Machine-learning estimates, not calculations

When Co(0001) on Mo2N(100) (anti-anatase structure) is calculated with surrogate r2SCAN+rVV10 (remark: this method has passed no lab check, and failed one on pairs that react), the work of separation is 3.7 J m-2.
When cubic ZrRu(100) covered by tetragonal HfH2(112) is calculated with surrogate r2SCAN+rVV10, the work of separation is 4.1 J m-2.
We ran surrogate r2SCAN+rVV10 on Pnma LaGaO3(100) on Fm-3m Na2O(110) and found that its work of separation is 1.7 J m-2.
When Pm-3m ScPt3(110) on Fm-3m TaN(100) is calculated with surrogate r2SCAN+rVV10, the work of separation is 3.5 J m-2.
When hexagonal Ti(10-10) covered by hexagonal ScB2(10-11) is calculated with surrogate r2SCAN+rVV10, the work of separation is 3.9 J m-2.
We ran surrogate r2SCAN+rVV10 on Fm-3m PaAs(100) on P-3m1 Mg3Sb2(01-11) (remark: this method failed a lab check: work of separation) and found that its work of separation is 0.7 J m-2.
We ran surrogate r2SCAN+rVV10 on tetragonal Si3Ge(110) [diamond structure (100)] covered by tetragonal Zr3Te(100) (remark: this method failed a lab check: work of separation) and found that its work of separation is 3.3 J m-2.
When orthorhombic PtSi(100) covered by orthorhombic Ag3Sn(021) is calculated with surrogate r2SCAN+rVV10, the work of separation is 1.9 J m-2.
When hexagonal WS2(0001) covered by cubic Nb3Ge(111) is calculated with surrogate r2SCAN+rVV10 (remark: this method failed a lab check: work of separation), the work of separation is 1.2 J m-2.
When cubic CsBr(100) covered by body-centered cubic Na(110) is calculated with surrogate r2SCAN+rVV10 (remark: this method failed a lab check: work of separation), the work of separation is 0.2 J m-2.
We ran surrogate r2SCAN+rVV10 on cubic K2O(110) covered by B2 TmTl(111) (remark: this method failed a lab check: work of separation) and found that its work of separation is 1.5 J m-2.
When hexagonal WS2(0001) covered by cubic YMg(100) is calculated with surrogate r2SCAN+rVV10 (remark: this method failed a lab check: work of separation), the work of separation is 1.5 J m-2.
We ran surrogate r2SCAN+rVV10 on cubic K2PdCl6(111) covered by hexagonal GaS(0001) and found that its work of separation is 0.2 J m-2.
We ran surrogate r2SCAN+rVV10 on trigonal GeO2(10-11) covered by α-Co2Si(001) (remark: this method failed a lab check: work of separation) and found that its work of separation is 2.1 J m-2.
We ran surrogate r2SCAN+rVV10 on P63mc BeO(0001)A on Pnma PbBr2(001) and found that its work of separation is 0.5 J m-2.
When face-centered cubic Th(110) covered by tetragonal TaO2(101) is calculated with surrogate r2SCAN+rVV10, the work of separation is 2 J m-2.
When cubic TiIr3(100) covered by hexagonal NbN(10-10) is calculated with surrogate r2SCAN+rVV10, the work of separation is 3.6 J m-2.
When orthorhombic BaBr2(100) covered by orthorhombic CdP2(010) is calculated with surrogate r2SCAN+rVV10, the work of separation is 0.6 J m-2.
We ran surrogate r2SCAN+rVV10 on D8m W5Si3(110) covered by tetragonal TiGa3(101) and found that its work of separation is 3.8 J m-2.
We ran surrogate r2SCAN+rVV10 on cubic GaAs(100) covered by cubic ZrIr3(100) (remark: this method failed a lab check: work of separation) and found that its work of separation is 4 J m-2.
We ran surrogate r2SCAN+rVV10 on Sr(111)/Al-ended LiAlO2(101) (γ-LiAlO2 structure) (remark: this method failed a lab check: a work of adhesion's change between two substrates) and found that its work of separation is 1.6 J m-2.
When R-3m YOF(0001) on Fm-3m Na2O(111) is calculated with surrogate r2SCAN+rVV10, the work of separation is 0.8 J m-2.
We ran surrogate r2SCAN+rVV10 on P6/mmm SrPd5(0001) on Im-3m Na(110) and found that its work of separation is 2 J m-2.
We ran surrogate r2SCAN+rVV10 on tetragonal Zr2Si(211) covered by α-Co2Si(101) and found that its work of separation is 4.5 J m-2.
When cubic ScAl3(100) covered by orthorhombic Cr3C2(101) is calculated with surrogate r2SCAN+rVV10, the work of separation is 3.7 J m-2.
We ran surrogate r2SCAN+rVV10 on cubic GaAs(111)A covered by H-phase Ti2AlN(0001) (remark: this method failed a lab check: work of separation) and found that its work of separation is 3.2 J m-2.
We ran surrogate r2SCAN+rVV10 on β-BiF3(100) covered by delafossite PtCoO2(0001) (remark: this method failed a lab check: work of separation) and found that its work of separation is 2.1 J m-2.
We ran surrogate r2SCAN+rVV10 on cubic CsPbBr3(100) covered by orthorhombic perovskite BaTiO3(100) and found that its work of separation is 1.1 J m-2.
We ran surrogate r2SCAN+rVV10 on hexagonal MnSb(10-10) covered by cubic TiN(100) and found that its work of separation is 0.8 J m-2.
We ran surrogate r2SCAN+rVV10 on cubic pyrochlore Ca2Nb2O7(110) covered by cubic Ba3SnO(110) (remark: this method failed a lab check: work of separation) and found that its work of separation is 1 J m-2.
We ran surrogate r2SCAN+rVV10 on orthorhombic PtGeSe(100) covered by cubic InAs(100) and found that its work of separation is 1.3 J m-2.
We ran surrogate r2SCAN+rVV10 on cubic Si(100) covered by B2 NdCd(100) (remark: this method failed a lab check: work of separation) and found that its work of separation is 3.8 J m-2.